Rough figures, taken from calculations and perturbed at random

α-quartz GeO2 [#152], F–vacancy pair moving on the O sublattice, singly positive by approximate HSE06 -> migration barrier in all three dimensions 3.83 eV